- gallium indium selenide (GaInSe3) in P2_1/c, #14: ML-r²SCAN+rVV10 electron band mass 0.28 m_e
- La3SnAsPtAu in P4/nmm: ML-r²SCAN+rVV10 formation energy per atom -1.19 eV per atom
- Pb7SeBr12(0001) surface in R-3, #148: ML-r2SCAN meta-GGA ionization energy 6.76 eV
- YScH2O2 in I-42d, #122: ML-r2SCAN meta-GGA bulk modulus B 138 GPa
- Nb3Fe on amorphous ZrO2: ML-r2SCAN meta-GGA (remark: a learned potential made the glass) rigid work of separation 3.34 J/m^2
- iron(III) arsenate (FeAsO4) in C222, #21: ML-r²SCAN+U and HSE06 electronic part of the relative permittivity (εel) 3.01
- Ba-Pd-Au compound Ba2PdAu in P2_1/m, #11, (100) facet: ML-r2SCAN meta-GGA WF 2.17 eV
- trirutile ZnSb2O6 (100) on top of cubic ThN (111): ML-r²SCAN+rVV10 (remark: this method failed a lab check) work of separation 5.29 J/m^2
- Ca3Nb2O2(PO4)4(001) surface in P-1, #2, from the bulk band edges: ML-HSE06 hybrid DFT ionization energy 8.79 eV
- silver cobalt oxide (AgCo3O2) in Pna2_1, #33, point defect Ag_Co, at the chemical potential limit most favorable to the defect: ML-r²SCAN with HSE06 band edges (remark: further charges may be stable) E_form (EF at midgap) 0.92 eV
- KOH·3H2O in P2_1/c, #14, point defect Va_K: ML-HSE06 hybrid DFT (remark: further charges may be stable) trap level Et − Ev (0/-) 1.31 eV
- Ca on Al2O3: ML-r2SCAN meta-GGA (remark: a learned potential made the glass; this method failed a lab check) effective metal work function 3.26 eV
- Ca10Mg2Mn5Zn3O25 in P-1: ML-r²SCAN+U predicted Eg 1.85 eV
- lithium barium antimonide (LiBaSb) in Pnma, #62: ML-r2SCAN meta-GGA shear modulus G 21.4 GPa
- Ir (100)/1L-Bi2Se3 junction: ML-r²SCAN+rVV10 with HSE06 band edges (remark: this method failed a lab check) electron injection barrier -0.50 eV
- Na-Fe compound NaFe in R-3m, #166: ML-r²SCAN+rVV10 formation energy per atom 0.26 eV per atom
- HfNi2B2 in Cmc21: ML-r2SCAN meta-GGA intraband plasma frequency 3.54 eV
- tetragonal InGaSb2 (100) [zincblende (110)] grown on orthorhombic CuSbS2 (001): ML-r²SCAN+rVV10 with HSE06 band edges valence-band edge of InGaSb2 above that of CuSbS2 0.91 eV
- CH2O2·HF(031) surface in Pnma, #62, from the bulk band edges: ML-HSE06 hybrid DFT ionization energy 8.75 eV
- YGa5 in P6/mmm: ML-r2SCAN meta-GGA (remark: without LO-TO splitting) highest Γ-point phonon frequency 224 cm^-1
- K4LaBiSbTe8C in P-1, #2: ML-r2SCAN meta-GGA ε_elec from r2SCAN 8.1
- Cu3Au (111)/1L-MoSSe (S side down) junction: ML-r²SCAN+rVV10 with HSE06 band edges (remark: this method failed a lab check) electron injection barrier 0.39 eV
- PbMo6O12 in R-3: ML-PBE0 electronic part of the relative permittivity (εel) 6.73
- TlHB2Nb2O9 in P21/c: ML-r2SCAN meta-GGA bulk modulus B 92 GPa
- V-Rh-Ga compound VRhGa2 in Fm-3m, #225, (110) facet: ML-r2SCAN meta-GGA γ_surf 1.33 J/m^2
- magnesium cobalt tantalum oxide (Mg2CoTaO6) in P2_1, #4: ML-r²SCAN+U and HSE06 static dielectric constant ε0 15.9
- yttrium titanium gallium carbide (Y3Ti12GaC11) in Pm-3m, #221: ML-r²SCAN, from the Fermi surface mean free-carrier plasma frequency ωpl 2.41 eV
- scheelite CaWO4 (112) on top of hexagonal Ru (10-11), fit 3: ML-r²SCAN+rVV10 (remark: this method failed a lab check) work of separation 1.49 J/m^2
- Tl2Mo2TeO9 in P2_1/c, #14: ML-r²SCAN, quasi-harmonic to first order mean linear thermal expansion coefficient at 300 K from r2SCAN 16.7 ppm/K
- yttrium aluminum bromide (Y4AlBr5) in C2/m, #12: ML-r²SCAN+rVV10 formation energy per atom -1.57 eV per atom
- scandium copper selenide (Sc4Cu3Se) in Cmcm, #63, (110) facet: ML-r2SCAN meta-GGA γ_surf 1.21 J/m^2
- chromium copper uranium sulfide (Cr2Cu2US6) in C2/m, #12: ML-r2SCAN meta-GGA hole mass 2.26 m_e